Surrogate-model predictions for materials that may not exist (not calculations).

compound & space group & case & theory & remark & result \\
\hline
Ca3Al3As5 & R-3c & Ca vacancy & ML-r2SCAN+rVV10 with HSE06 band edges & further charges may be stable & (-/0) defect level above the top of the valence band 0.06 eV \\
hexagonal WS$_{2}$(0001) with a hexagonal K$_{3}$As(0001) overlayer & - & - & ML-r2SCAN+rVV10 with HSE06 band edges & - & hole barrier from the film into the substrate 0.88 eV \\
monoclinic ScAl$_{3}$N$_{4}$(010) [wurtzite (11-20)] with a zinc-blende ZnTe(110) overlayer & - & - & ML-r2SCAN+rVV10 with HSE06 band edges & - & hole barrier from the film into the substrate 1.55 eV \\
1L-arsenene supported on W(110) & - & - & ML-r2SCAN+rVV10 & - & unrelaxed work of separation W$_{sep}$ 2.21 J m⁻² \\
trigonal Pt2 Zn1 & P321 & - & ML-r2SCAN, quasi-harmonic to first order & - & r²SCAN orientation-averaged coefficient of linear thermal expansion at 300 K 11.2 ppm/°C \\
trigonal Ca1 O6 Te1 Ti1 & P312 & iridium substituting for calcium ($\mathrm{Ir_{Ca}}$) & ML-r2SCAN with HSE06 band edges & further charges may be stable & (-/0) defect level above the top of the valence band 3.63 eV \\
triclinic C$_{10}$H$_{14}$N$_{3}$O$_{8}$P (100) surface & P-1 & - & ML-r²SCAN & - & ionisation energy 6.18 eV \\
fcc Cu(111) on monoclinic LaTaO$_{4}$(001) & - & - & ML-r2SCAN+rVV10 & this method failed a lab check & work of separation per unit area 0.90 J m⁻² \\
MgGa$_{2}$/F-terminated diamond(001) stack & - & - & ML-r2SCAN with HSE06 band edges & this method failed a lab check & n-SBH 0.88 eV \\
orthorhombic ordered Ga$_{0.5}$Al$_{0.5}$P & Pna2$_{1}$ & gallium-on-aluminum antisite ($\mathrm{Ga_{Al}}$) & ML-HSE & further charges may be stable & (0/+) defect level above the top of the valence band 0.01 eV \\
orthorhombic K1 Nb3 O18 Rh3 Sr3 Tl2 (010) surface & Pmmm & - & ML-r²SCAN & - & workfunction 4.72 eV \\
orthorhombic Ag2 Ge1 Mg1 S4 & I222 & silver vacancy ($\mathrm{V_{Ag}}$) & ML-HSE & further charges may be stable & (-/0) defect level above the top of the valence band 0.10 eV \\
YIr$_{2}$/ZnO(000-1) stack & - & - & ML-r²SCAN & - & interface energy -2.48 J m⁻² \\
I41/amd YVO4(100) on P63/mmc TiSe(10-10) & - & - & ML-r2SCAN+rVV10 & this method failed a lab check & work of separation per unit area 0.95 J m⁻² \\
antifluorite Rh$_{2}$P(111) on tetragonal BaTiO$_{3}$(100) & - & - & ML-r2SCAN+rVV10 & this method failed a lab check & work of separation per unit area 1.47 J m⁻² \\
monoclinic K1 P1 S4 Sn1 & P2$_{1}$ & - & ML-r2SCAN+rVV10 & - & bulk modulus B 17.9 GPa \\
beta-RbCuC$_{2}$ (103) surface & - & - & ML-r²SCAN & - & ionisation energy 3.66 eV \\
monoclinic Mg2 Mo1 O7 Te1 & P2$_{1}$ & - & ML-r²SCAN & - & effective mass of electrons 5.2 m_0 \\
monoclinic S7 Sc2 Y3 & C2/m & - & ML-LDA & - & formation energy -2.25 eV atom⁻¹ \\
orthorhombic Ag1 B1 F4 (010) surface & Cmcm & from the bulk band edges & ML-HSE & - & ionisation energy 8.69 eV \\
orthorhombic Ta$_{3}$N$_{5}$(110) with a ferroelectric orthorhombic ZrO$_{2}$(100) overlayer & - & - & ML-r2SCAN+rVV10 with HSE06 band edges & - & hole barrier from the film into the substrate -2.20 eV \\
Ra4Te3Se & Cmmm & interstitial Ra, in the growth that favours it most & ML-r2SCAN+rVV10 with HSE06 band edges & further charges may be stable & ΔH$_{f}$ (E$_{F}$ = E$_{VBM}$ + E$_{g}$/2) 0.75 eV \\
orthorhombic Ag1 Al1 Se1 Te1 & I2$_{1}$2$_{1}$2$_{1}$ & antimony substituting for tellurium ($\mathrm{Sb_{Te}}$) & ML-r2SCAN+rVV10 with HSE06 band edges & further charges may be stable & (-/0) defect level above the top of the valence band 0.95 eV \\
interface between Zr(0001) and Co-ended FeSi-structured CoSi(111) & - & - & ML-r2SCAN+rVV10 & this method failed a lab check & interface separation energy 4.40 J m⁻² \\
SrThS3 & Pnma & (001) surface & ML-r²SCAN & - & ionisation energy 5.60 eV \\
amorphous HfSiO$_{4}$ with a crystalline Nb$_{3}$Zr metal gate, with 7 interfacial O atoms per nm² & - & - & ML-r²SCAN & a learned potential made the glass & unrelaxed work of separation 1.54 J m⁻² \\
Pd4ZnPt & Pnma & (001) surface & ML-RPBE & - & surface formation energy 1.20 J m⁻² \\
Mg2HfO4 & C2/m & N on O's site & ML-HSE & further charges may be stable & (-/0) defect level above the top of the valence band 2.25 eV \\
Y2AlPm & P63/mmc & (10-12) surface & ML-r²SCAN & - & workfunction 3.05 eV \\
interface between Zn(0001) and rock salt-structured HfC(110) & - & - & ML-r2SCAN+rVV10 & this method failed a lab check & interface separation energy 3.03 J m⁻² \\
ZrRu/ZnS(110) stack & - & - & ML-r2SCAN with HSE06 band edges & this method failed a lab check & n-SBH 0.97 eV \\
orthorhombic Ag5 Au6 Mg1 (100) surface & Cmmm & - & ML-RPBE & - & RPBE E$_{ad}$(NH) 1.23 eV \\